Properties predicted by machine learning:

## Fe₂Cu₂P₂Pd₁₄Au₃ [No. 166]
ML-r2SCAN meta-GGA results
modulus of elasticity: 124 GPa

## MgIn₂B₄N₄H₂₀ [No. 14]
ML-r2SCAN meta-GGA results
modulus of elasticity: 17.1 GPa

## PtPdRuW [No. 47]
ML-r2SCAN meta-GGA results
modulus of elasticity: 365 GPa

## Ag₂NiSr [No. 84]
ML-r2SCAN meta-GGA results
modulus of elasticity: 63 GPa

## Ru3P4 [Pnma]
ML-r2SCAN meta-GGA results
modulus of elasticity: 312 GPa

## CuV₂DyGeO₈ [No. 55]
ML-r2SCAN+U results
modulus of elasticity: 207 GPa

## Sc₅AsP₄ [No. 87]
ML-r2SCAN meta-GGA results
modulus of elasticity: 168 GPa

## Ho3Mn4Ge4 [Immm]
ML-r2SCAN meta-GGA results
modulus of elasticity: 152 GPa

## MgBa₄Ge [No. 123]
ML-r2SCAN meta-GGA results
modulus of elasticity: 22.9 GPa

## RbSi₂O₄ [No. 62]
ML-r2SCAN+U results
modulus of elasticity: 63 GPa

## Rb2MgCl4 [P-1]
ML-r2SCAN+rVV10 results
modulus of elasticity: 18.7 GPa

## Al₃Lu₂La₃O₁₂ [No. 9]
ML-r2SCAN meta-GGA results
modulus of elasticity: 219 GPa